A fitted model's guesses for real and hypothetical materials (not calculations):

Task: estimate the ML-r2SCAN with HSE06 band edges result for the Si(110)/Nb2Se interface (remark: this method failed a lab check).
Answer: φ_Bn 0.41 eV

Task: estimate the ML-r2SCAN with HSE06 band edges result for the O-terminated diamond(111)/Be5Au interface (remark: this method failed a lab check).
Answer: φ_Bn 2.53 eV

Task: estimate the ML-r2SCAN with HSE06 band edges result for the 4H-SiC(0001)/PtZn interface (remark: this method failed a lab check).
Answer: φ_Bn 1.83 eV

Q: What does ML-r2SCAN with HSE06 band edges give for CoIn2 on AlN(10-10) (remark: this method failed a lab check)?
A: The φ_Bn is 2.85 eV.

Q: What does ML-r2SCAN with HSE06 band edges give for the 3C-SiC(110)/Zr3Ga2 interface (remark: this method failed a lab check)?
A: The φ_Bn is 0.48 eV.

Task: estimate the ML-r2SCAN with HSE06 band edges result for the SiGe(100)/Hf2Cu interface (remark: this method failed a lab check).
Answer: φ_Bn 0.48 eV

Task: estimate the ML-r2SCAN with HSE06 band edges result for the H-terminated diamond(100)/AuGa interface (remark: this method failed a lab check).
Answer: φ_Bn 4.91 eV

Q: What does ML-r2SCAN with HSE06 band edges give for the CdTe(001)/Nb3Pb interface (remark: this method failed a lab check)?
A: The φ_Bn is 0.48 eV.

Q: What does ML-r2SCAN with HSE06 band edges give for the GaP(110)/YPt3 interface (remark: this method failed a lab check)?
A: The φ_Bn is 1.29 eV.

Task: estimate the ML-r2SCAN with HSE06 band edges result for the β-Ga2O3(001)/WSi2 interface (remark: this method failed a lab check).
Answer: φ_Bn 0.48 eV

Q: What does ML-r2SCAN with HSE06 band edges give for the CdSe(0001)/NbAl3 interface (remark: this method failed a lab check)?
A: The φ_Bn is -0.40 eV.

Q: What does ML-r2SCAN with HSE06 band edges give for the diamond(111)/NiSi2 interface (remark: this method failed a lab check)?
A: The φ_Bn is 4.38 eV.